crystal; symmetry; method; constant-volume specific heat (Cv, 298 K) [J/(g K)]
Co2GeS4; Fd-3m, cubic; ML-r2SCAN; 0.488
Ti5PSb2; I4/mcm, tetragonal; ML-r2SCAN; 0.355
SbO(VO4); C2/c, monoclinic; ML-r2SCAN; 0.497
Al2GeSe4; C2, monoclinic; ML-r2SCAN+rVV10; 0.362
CoNiAu2F12; Fmmm; ML-r2SCAN+U; 0.448
In2SnS; I-42d, tetragonal; ML-r2SCAN+rVV10; 0.250
Cd4Al6O13; R-3, rhombohedral; ML-r2SCAN; 0.497
orthorhombic Lu2W3O12; -; ML-r2SCAN; 0.294
SiVO3; P4mm, tetragonal; ML-r2SCAN+U; 0.650
GeSiSe4; P-4m2, tetragonal; ML-r2SCAN+rVV10; 0.331
Ba2CoNbO6; Fm-3m, cubic; ML-r2SCAN+U; 0.381
Sr2MgTeO6; P2_1/c, monoclinic; ML-r2SCAN+U; 0.462
Y2CuHfO6; Pc; ML-r2SCAN; 0.385
K2Ba3Mg4Bi3Sb3; P3m1; ML-r2SCAN+rVV10; 0.227
CdWTeSe6; P-42_1m, tetragonal; ML-r2SCAN+rVV10; 0.239
MgSc2VF6; Fm-3m, cubic; ML-r2SCAN+U; 0.785
IF3; Cmc2_1, orthorhombic; ML-r2SCAN+rVV10; 0.477
SbOCl; Pnma, orthorhombic; ML-r2SCAN+U; 0.380
AlZrF5; P2_1/c, monoclinic; ML-r2SCAN; 0.674
RbAlS2; R-3m; ML-r2SCAN; 0.510
Gd6Y2MgNiS14; P6_3, hexagonal; ML-r2SCAN; 0.335
Ni4Pt; I4/m; ML-r2SCAN; 0.271
YScC2O7; C2; ML-r2SCAN; 0.633
Ca4NiUO8; Cmmm, orthorhombic; ML-r2SCAN+U; 0.489